Calculated results with some random noise added

| Formula | Symmetry | System | Functional | Remark | Result |
|---|---|---|---|---|---|
| germanium | - | As-on-Ge substitution with the V_Ge defect as its nearest neighbour | approximate HSE06 | - | neutral binding energy 1.61 eV |
| 2H-WSe2 | - | Cl at a site normally held by Se as a nearest neighbour of Cl on the Se sublattice | approximate HSE06 | - | binding energy with pair and constituents neutral 0.74 eV |
| cuprite Cu2O | - | H_i-H_i pair | approximate HSE06 | - | binding energy, neutral complex from neutral partners 1.38 eV |
| CuAu-I ordered InGaAs2 | P-4m2 | Be substituting for Ga next to a Si atom occupying an In site, an ordered alloy | approximate HSE06 | - | complex binding energy for total charge 0 0.4 eV |
| polar orthorhombic HfO2 | - | Mg_Hf-Mg_Hf pair | approximate HSE06 | the host may rearrange around Mg_Hf(0) | energy lowering upon pairing, Mg_Hf(-2) + Mg_Hf(0) → Mg_Hf–Mg_Hf(-2) 1.03 eV |
| 4H-SiC | - | complex of substitutional beryllium on the silicon sublattice and an O_i interstitial | approximate HSE06 | Be_Si–O_i can rearrange into a lower defect | binding energy of the neutral pair 2.37 eV |
| wurtzite AlN | P63mc | Hf on Al's site next to Sc on Al's site | approximate HSE06 | - | energy gain upon Hf_Al(0) + Sc_Al(0) → Hf_Al–Sc_Al(0) 0.7 eV |
| diamond | - | 1NN complex of Si at a site normally held by C with As substituting for C | approximate HSE06 | - | binding energy at E_F = the conduction band's bottom -0.12 eV |
| beta-Ga2O3 | C2/m | Li_Ga-V_O complex | approximate HSE06 | - | fixed-charge binding energy (q = 0) 2.1 eV |
| zinc-blende SiGe | - | nearest-neighbor pair of a F_i interstitial and a B_Ge substitution, an ordered alloy | approximate HSE06 | B_Ge–F_i(0) can rearrange into a lower defect; B_Ge–F_i can rearrange into a lower defect; F_i can rearrange into a lower defect | binding energy (positive if they attract) (Fermi level at mid-gap) 0.68 eV |
| h-BN | - | Al substituting for B as a nearest neighbour of Mg substituting for B | approximate HSE06 | Al_B–Mg_B(+1) has rearranged away from the named sites | binding energy at E_F = the valence band's top 0.56 eV |
| InGaZnO4 | P2/m | substitutional Zn on the Ga site next to a single Al atom replacing Ga, an ordered alloy | approximate HSE06 | - | energy released by the reaction Al_Ga(0) + Zn_Ga(0) → Al_Ga–Zn_Ga(0) 0.04 eV |